compound; symmetry; case; theory; remark; acceptor ionization energy (0/-1) [eV]
Ag2CdGeSe2S2; Fmm2, orthorhombic; As dopant on a Se site; ML-DD-RSH-CAM; further charges may be stable; 1.11
cesium terbium zinc selenide (CsTbZnSe3); Cmcm, orthorhombic; Li dopant on a Zn site; ML-r2SCAN+rVV10 with HSE06 band edges; "further charges may be stable; 4f levels left out"; 0.33
platinum sulfide (PtS); P4_2/mmc, tetragonal; N dopant on a S site; ML-HSE06; further charges may be stable; 0.42
Gd2O2(CN2); P-3m1, trigonal; H at an interstitial site; ML-r2SCAN with HSE06 band edges; further charges may be stable; 2.96
scandium aluminum carbide (ScAl3C3); P6_3/mmc, hexagonal; B dopant on a C site; ML-r2SCAN with HSE06 band edges; further charges may be stable; 0.02
Mg6Zn2Hg3Te7Se4; Cmc2_1, orthorhombic; As dopant on a Se site; ML-r2SCAN+rVV10 with HSE06 band edges; further charges may be stable; 0.44
SnSe; R3m; Sn vacancy; ML-r2SCAN+rVV10 with HSE06 band edges; further charges may be stable; 0.00
Sr2As6O11; Pnnm, orthorhombic; Ni dopant on an O site; ML-HSE06; further charges may be stable; 2.65
Ba2InSbN4; Pmn2_1, orthorhombic; Ba-on-In antisite defect; ML-HSE06; further charges may be stable; 0.62
scandium telluride (Sc2Te3); Fddd, orthorhombic; Fe dopant on a Sc site; ML-r2SCAN+rVV10 with HSE06 band edges; further charges may be stable; 0.19
CaGaON; Pca21; Mg on Ga's site; ML-r2SCAN with HSE06 band edges; further charges may be stable; 0.86
Ag3VO4; Pmn21; interstitial O; ML-r2SCAN with HSE06 band edges; further charges may be stable; 1.22
gadolinium silver sulfide (GdAgS2); P2_1/c, monoclinic; Ag-on-Gd antisite defect; ML-HSE06; further charges may be stable; 0.21
ordered LiSe0.5S1.5; P-3m1, trigonal; N dopant on a S site; ML-r2SCAN with HSE06 band edges; further charges may be stable; 0.59
Sr2GaSbO6; I4/m, tetragonal; Si dopant on a Sb site; ML-HSE06; further charges may be stable; 1.10
strontium tantalum oxide (Sr4Ta2O9); P6_3/m, hexagonal; C dopant on an O site; ML-HSE06; further charges may be stable; 3.33